These notes report only estimates from a machine-learned model of what the named methods would give, not calculations or measurements. Some random noise has been added.

With ML-HSE06, the pair binding energy (energy of the isolated neutral defects minus that of the neutral pair) for the Ag interstitial next to H at a site normally held by O in ZnO is 2.1 eV.
The ML-r2SCAN+rVV10 functional places the relaxed separation energy per unit area for an interface holding 2.6e14 atoms/cm² of C between TiN(001) and WB(112) (α-MoB structure) (remark: this method has passed no lab check, and failed one on pairs that react) at 1.8 J/m².
With ML-r2SCAN, the segregation energy per atom (most stable interface position minus a position inside the semiconductor) for the C-on-Si substitution in the interfacial region of W (bcc)/Si(111) (remark: an idealized interface) is about -0.1 eV.
Entry for one Mg atom in place of a host Si atom at an interface site in the Yb (fcc)/Si(110) stack (remark: an idealized interface): ML-r2SCAN segregation energy (best interface site versus semiconductor bulk, negative values favour pile-up) = -2.90 eV.
